Estimated by a model fitted to DFT

estimated r2SCAN+rVV10 predicts that TmIn3 (100) [Pm-3m] with a Ru5Si3 (010) [Pbam] overlayer has a work of separation of 3.07 J/m².
estimated r2SCAN+rVV10 predicts that SrNb6O16 (010) [Amm2] with a NbAs (001) [I41md] overlayer (remark: this method failed a lab check: work of separation) has a work of separation of 2.91 J/m².
estimated r2SCAN+rVV10 gives ScNi2 (111) [Fd-3m] with an As (0001) [R-3m] overlayer a work of separation of 2.28 J/m².
estimated r2SCAN+rVV10 gives P63/mmc NiSb(0001) on I4/m Ti4O5(101) a work of separation of 3.55 J/m².